Estimates, from a fitted model

ML-estimated melting point T_m [K]
Ru13Tl9 1400
ErSbO4 (space group P21/c) 2000
YLuO3 2600
GdGa3 1400
CePr 1000
Cd2Ce (space group P6/mmm) 1200
DyY 1600
Tm2Hg2O5 1600